ML estimates for possibly hypothetical materials (not first-principles results)

| Compound | Symmetry | Case | Functional | Remark | Result |
|---|---|---|---|---|---|
| Cd4Pd4Se3S | P63/mmc | - | ML-HSE06 | - | estimated energy gap 0.00 eV |
| WMnFeGa | F-43m | - | ML-r2SCAN | - | plasma frequency 2.23 eV |
| yttrium phosphate (YPO$_4$) | I4$_1$/amd | - | ML-r2SCANh | - | static ε$_r$ 8.3 |
| In$_{0.3125}$Al$_{0.6875}$Sb/Al$_{0.4375}$Ga$_{0.5625}$As$_{0.5}$Sb$_{0.5}$ heterostructure (substrate: InP(110)) | - | - | ML-HSE06 with spin–orbit coupling | this method failed a lab check | conduction band offset of Al$_{0.4375}$Ga$_{0.5625}$As$_{0.5}$Sb$_{0.5}$ with respect to In$_{0.3125}$Al$_{0.6875}$Sb 0.17 eV |
| InHgLiCl$_6$ | I$\bar{4}$m2 | - | ML-r2SCAN+rVV10 | - | estimated energy gap 2.89 eV |
| C$_{16}$H$_{10}$O$_2$S | P$\bar{1}$ | - | ML-r2SCAN+rVV10 | - | hole effective mass m$_p$* 6.8 m0 |
| TiZnCs$_2$Se$_4$ | Pc | - | ML-r2SCAN+rVV10 | - | estimated energy gap 2.05 eV |
| Cu$_3$Nb$_2$Sb$_4$ | P6$_3$/mmc | (10$\bar{1}$0) surface plane | ML-r2SCAN | - | γ$_{surf}$ 0.88 J m-2 |
| Zn$_2$IrCa$_6$ | P$\bar{1}$ | (100) surface plane | ML-r2SCAN | - | vacuum work function 2.76 eV |
| AlMg$_2$CuSe$_4$ | I$\bar{4}$2m | N$_{Se}$ | ML-HSE06 | further charges may be stable | (0/1−) CTL above the VBM 0.72 eV |
| tetragonal W$_5$Si$_3$(100)/tetragonal HfO$_2$(001) | - | - | ML-r2SCAN+rVV10 with HSE06 band edges | this method failed a lab check | n-type barrier height 1.65 eV |
| RaSiO$_3$ | R$\bar{3}$m | - | ML-r2SCAN | - | static ε$_r$ 25.1 |
| ZrW2Mn9 | R-3m | (12-32) surface | ML-r2SCAN | - | vacuum work function 4.02 eV |
| Cs$_8$H$_5$F$_3$ | R$\bar{3}$m | - | ML-r2SCAN+rVV10 | - | estimated energy gap 2.94 eV |
| lanthanum scandate (LaScO$_3$) | Pnma | - | ML-r2SCAN | - | α$_V$/3 at room temperature 7.6 ×10⁻⁶ K⁻¹ |
| trigonal Si$_3$N$_4$(10$\bar{1}$0) covered by orthorhombic Sr$_2$Ta$_2$O$_7$(010), lattice match 2 | - | - | ML-r2SCAN+rVV10 with HSE06 band edges | - | valence band offset of Sr$_2$Ta$_2$O$_7$ with respect to Si$_3$N$_4$ -2.29 eV |